ML-r2SCAN gives MgMn6Ga5 [Cmmm] an imaginary part of the dielectric constant due to interband transitions at 0.75 eV of 37.6.
ML-r2SCAN gives BaZnGe [P-6m2] a smallest principal value of unscreened ħω_p of 1.04 eV.
ML-r2SCAN+U predicts that Mn2Fe3Ag5F15 [Cmcm, #63] has a band gap pressure coefficient of -1 meV/GPa.
ML-r2SCAN+rVV10 gives HfNI [R-3m] (at 300 K) a median phonon mean free path for heat conduction of 53 nm.
ML-r2SCAN gives Bi2Ba2Ca3Cu4O12 [I4/mmm, #139] a volume dependence of the magnetic moment, ∂ln m/∂ln V of 0.30.
ML-r2SCAN gives Na6Ce3Cd3P8 [P-3m1, #164] (300 K) a lattice thermal conductivity of 2.39 W/mK.
ML-r2SCAN predicts that La3AgO6 [P2/m, #10] (300 K) has a lattice thermal conductivity of 4.3 W/mK.
ML-r2SCAN gives Fe5Zn [P4/mmm, #123] a μ_0M_s of 2.124 T.
ML-r2SCAN with HSE06 band edges gives an O-for-As substitution (O_{As}) in K3As2Te4 [P21/c, #14] (remark: further charges may be stable) a (0/−) CTL below the CBM of 0.80 eV.
ML-r2SCAN gives NiPtGaMg [P4mm] a reflectance (λ = 550 nm) of 48.6 %.
ML-r2SCAN predicts that Mn2Sn6PtSe4S3 [P2/m, #10] has a width of the energy range where the principal components of Re ε differ in sign of 0.003 eV.
ML-r2SCAN + spin-orbit coupling predicts that tin niobate [C2/m, #12] has a k-linear spin-splitting coefficient of the valence band of 0.0000 eV Å.